Estimates for ideal, clean interfaces

orthorhombic RuB2(001)/tetragonal Ca4As2O(001) interface by estimated r²SCAN+rVV10 (remark: this method failed a lab check: work of separation) → separation work 2.68 J/m²
fluorite-type PrH2(110)/monoclinic ZrTe3(10-1) interface by estimated r²SCAN+rVV10 → separation work 1.64 J/m²
trigonal SiTe2(01-11)/cubic ZrC(100) interface by estimated r²SCAN+rVV10 → separation work 1.15 J/m²
Fm-3m Pb(111) on Pm-3m PdCu3(100) by estimated r²SCAN+rVV10 → separation work 2.29 J/m²
tetragonal TaP(101)/hexagonal WC(11-20) interface by estimated r²SCAN+rVV10 → separation work 3.73 J/m²
tetragonal VNi3(112)/orthorhombic BaCu2Se2(001) interface by estimated r²SCAN+rVV10 (remark: this method failed a lab check: work of separation) → separation work 2.7 J/m²
tetragonal CuAu(001)/tetragonal Hf3Si2(110) interface by estimated r²SCAN+rVV10 → separation work 4.34 J/m²
I4/mcm Ni2B(211) on Fm-3m Ag(100) by estimated r²SCAN+rVV10 → separation work 2.64 J/m²
orthorhombic Cu2GeTe3(010)/tetragonal CrO2(100) interface by estimated r²SCAN+rVV10 → separation work 0.9 J/m²
cubic V3Sb(111)/cubic PtAl(111) interface by estimated r²SCAN+rVV10 → separation work 4.39 J/m²
hexagonal TiB2(0001)/scheelite CaWO4(001) interface by estimated r²SCAN+rVV10 (remark: this method failed a lab check: work of separation) → separation work 2.56 J/m²
P6/mmm TiB2(10-12) on Fm-3m LiF(100) by estimated r²SCAN+rVV10 (remark: this method failed a lab check: work of separation) → separation work 0.97 J/m²
half-Heusler YNiSb(110)/cubic ScAuSn(100) interface by estimated r²SCAN+rVV10 → separation work 1.95 J/m²
tetragonal WB(001)/cubic MgAu(111) interface by estimated r²SCAN+rVV10 → separation work 2.4 J/m²
film of Rh(001) on VC(110) by estimated r²SCAN+rVV10 (remark: this method has passed no lab check, and failed one on pairs that react) → ideal work of separation (W_sep) 5.25 J/m²
monoclinic TaON(100)/orthorhombic FeP2(010) interface by estimated r²SCAN+rVV10 → separation work 2.26 J/m²
α-Ta(110)/tetragonal Ti4O5(100) interface by estimated r²SCAN+rVV10 → separation work 3.22 J/m²
Fm-3m ZrN(100) on Fm-3m Ir(110) by estimated r²SCAN+rVV10 → separation work 3.68 J/m²
orthorhombic BiInO3(110)/tetragonal Ba2OTe(001) interface by estimated r²SCAN+rVV10 → separation work 0.49 J/m²
trigonal Ag2F(01-11)/orthorhombic NiGe(001) interface by estimated r²SCAN+rVV10 → separation work 1.63 J/m²
film of Sr(111) on TiSi(001) by estimated r²SCAN+rVV10 (remark: this method has passed no lab check, and failed one on pairs that react) → ideal work of separation (W_sep) 1.52 J/m²
Cr(110) on Hf-ended SrHfO3(101) (orthorhombic perovskite structure) by estimated r²SCAN+rVV10 (remark: this method failed a lab check: a work of adhesion's change between two substrates) → ideal work of separation (W_sep) 1.93 J/m²
cubic NbC(100)/A15 Nb3Au(100) interface by estimated r²SCAN+rVV10 → separation work 3.24 J/m²
mullite-type Bi2Al4O9(010)/cubic SiGe(110) interface by estimated r²SCAN+rVV10 → separation work 0.91 J/m²